crystal & symmetry & system & functional & remark & ε(0/+) − E_v [eV] \\
\hline
Cd4MgSe5 & I-4 & selenium on the cadmium site & ML-HSE & further charges may be stable & 0.55 \\
Ca2InSbN4 & Pmn21 & N vacancy & ML-r²SCAN with HSE06 band edges & further charges may be stable & 1.89 \\
CuMg2GaSe4 & I-42m & chromium-for-magnesium substitution & ML-DD-RSH-CAM & further charges may be stable & 0.95 \\
MgS & R3m & Sc on Mg's site & ML-HSE & further charges may be stable & 3.74 \\
Sr2CaBN3 & P4/mmm & neodymium-for-calcium substitution & ML-r²SCAN with HSE06 band edges & further charges may be stable; 4f levels left out & 1.66 \\
CaBi2O4 & C2/c & titanium-for-calcium substitution & ML-HSE & further charges may be stable & 3.42 \\
Sr7MgRu8F48 & P1 & O on F's site & ML-r²SCAN with HSE06 band edges & further charges may be stable & 0.63 \\
K2Tl3PuO6 & C2/m & interstitial K & ML-r²SCAN with HSE06 band edges & further charges may be stable & 1.73 \\
La4Ga2O9 cuspidine & - & lanthanum interstitial & ML-r²SCAN with HSE06 band edges & further charges may be stable & 4.77 \\
CdZnTe2 & P3m1 & iron-for-zinc substitution & ML-r²SCAN+rVV10 with HSE06 band edges & further charges may be stable & 0.16 \\
YScNb6O18 & Cmc2_1 & tungsten-for-niobium substitution & ML-r²SCAN with HSE06 band edges & further charges may be stable & 3.58 \\
YVO4 & Pbcn & V on Y's site & ML-DD-RSH-CAM & further charges may be stable & 2.33 \\